Neither calculated nor measured, every value below is a machine-learned model's estimate of what the named method would find. Some random noise has been added.

Note that the ML-predicted HSE06 pair binding energy for the first-neighbour pair formed by substitutional Sc on the Si site and a substitutional Al atom in silicon (remark: all defects neutral) is about 0.57 eV.
ML-predicted r2SCAN puts the segregation energy per atom (most stable interface position minus a position inside the semiconductor) for a single Na interstitial where TiPt3 (relaxed from COD 1539263) meets Si(111) (remark: an idealized interface) at -1.87 eV.
Within ML-predicted HSE06, the association energy (energy released on pairing, with all species neutral) for monolayer WS2 containing one Cu atom adsorbed on the sheet and the Ta_W substitutional defect as nearest neighbours comes to 2.54 eV.
With ML-predicted HSE06, the total vacancy-dopant binding energy for a cluster of one Se and three Sn substituted next to a vacancy in silicon (remark: all defects neutral) is 5.2 eV.
For the amorphous Y0.8Ta0.2O1.7/SiGe3(001) heterointerface hosting W at an interstitial site (remark: an idealized interface; a learned potential made the glass), the ML-predicted r2SCAN dopant segregation energy is -0.80 eV.
Entry for one Au atom in an interstitial position at the buried interface of CoSi2-covered SiGe(110) (remark: an idealized interface): ML-predicted r2SCAN solute segregation energy (energy with the dopant at its preferred interface site less that with it in the semiconductor) = -1.7 eV.
The table lists the ML-predicted r2SCAN+rVV10 impurity-modified work of separation for Rh(111)/rock salt-type VN(001) with H impurities at 3.3e14 cm⁻² between film and substrate (remark: this method has passed no lab check, and failed one on pairs that react) as about 2.2 J/m².
The predicted relaxed separation energy per unit area for W(110)/tugarinovite-type WO2(111) with P at a coverage of 0.88 ML between film and substrate (remark: this method has passed no lab check, and failed one on pairs that react), using ML-predicted r2SCAN+rVV10, is 0.6 J/m2.
For reference, the ML-predicted r2SCAN+rVV10 work of separation (relaxed, with the impurity staying on whichever surface gives the lower energy) for W(110) on C-ended ζ-Fe2N-type W2C(110) with 10.7 atoms of Al per square nanometre where the two meet (remark: this method has passed no lab check, and failed one on pairs that react) is about 3.1 J/m².
When a complex of an interstitial Al atom and one Ag atom in place of a host Ge atom at nearest-neighbour separation in Ge is treated with ML-predicted HSE06, the defect-pair binding energy (all species neutral, positive for attraction) is about 2.9 eV.
With ML-predicted HSE06, the neutral-pair binding energy for substitutional Ga on the Si site next to Ca at a site normally held by Ge in SiGe, ordered as zinc blende (the real alloy is random) is 0.6 eV.
Modelling a complex of Y at a site normally held by Ge and Cu at a site normally held by Ge at nearest-neighbour separation in SiGe (F-43m) with ML-predicted HSE06, one finds that the complex binding energy (sum of the two neutral formation energies minus that of the neutral pair) is 1.0 eV.
Applied to a single Li interstitial in the first coordination shell of Bi on the S sublattice in WS2 (P63/mmc), ML-predicted HSE06 gives the pair binding energy (neutral charge states, negative if unbound) as 1.07 eV.
We report the ML-predicted HSE06 defect-pair binding energy for the Li-on-In substitution adjacent to B occupying one Ga site in InGaAs2 (remark: all defects neutral) as 0.1 eV.
